Estimates for ideal, clean interfaces

Q: What does estimated r2SCAN+rVV10 give for AlP(100) [F-43m] covered by Co<sub>2</sub>Al<sub>9</sub>(001) [P2<sub>1</sub>/c] (remark: this method failed a lab check: work of separation)?
A: The interfacial work of separation is 1.97 J/m^2.

Task: estimate the estimated r2SCAN+rVV10 result for CuZn(110) bonded to PtSi(210) (MnP type) (remark: this method has passed no lab check, and failed one on pairs that react).
Answer: interfacial work of separation 2.38 J/m^2

Q: What does estimated r2SCAN+rVV10 give for Al(111) bonded to SiO<sub>2</sub>(0001) (quartz structure) (remark: this method failed a lab check: a work of adhesion's change between two substrates)?
A: The interfacial work of separation is 0.25 J/m^2.

Task: estimate the estimated r2SCAN+rVV10 result for R-3 Mo3Te4(01-12) on Pm-3m Ti3AlN(110).
Answer: interfacial work of separation 2.44 J/m^2

Q: What does estimated r2SCAN+rVV10 give for WS<sub>2</sub>(0001) [P6<sub>3</sub>/mmc] covered by TaS<sub>2</sub>(0001) [P6<sub>3</sub>/mmc] (remark: this method failed a lab check: work of separation)?
A: The interfacial work of separation is 0.39 J/m^2.

Task: estimate the estimated r2SCAN+rVV10 result for WC(10-10) [P-6m2] covered by LuIr<sub>2</sub>(111) [Fd-3m].
Answer: interfacial work of separation 4.21 J/m^2

Task: estimate the estimated r2SCAN+rVV10 result for C(110) [Fd-3m] covered by Pt<sub>2</sub>Ge<sub>3</sub>(100) [Pnma] (remark: this method failed a lab check: work of separation).
Answer: interfacial work of separation 3.54 J/m^2

Task: estimate the estimated r2SCAN+rVV10 result for Li(110) bonded to Ga<sub>2</sub>O<sub>3</sub>(010) (β-gallia structure) (remark: this method failed a lab check: a work of adhesion's change between two substrates).
Answer: interfacial work of separation 3.06 J/m^2

Task: estimate the estimated r2SCAN+rVV10 result for CdSnAs<sub>2</sub>(100) [I-42d] covered by Ag(100) [Fm-3m] (remark: this method failed a lab check: work of separation).
Answer: interfacial work of separation 1.07 J/m^2

Q: What does estimated r2SCAN+rVV10 give for I4/mcm TiSb2(101) on Pm-3m YPt3(110)?
A: The interfacial work of separation is 3.3 J/m^2.

Q: What does estimated r2SCAN+rVV10 give for P63/mmc Cd(0001) on P42/mnm TaO2(101)?
A: The interfacial work of separation is 1.05 J/m^2.

Task: estimate the estimated r2SCAN+rVV10 result for P63/mcm Hf5Ge3(10-11) on Fm-3m CoSi2(111).
Answer: interfacial work of separation 3.36 J/m^2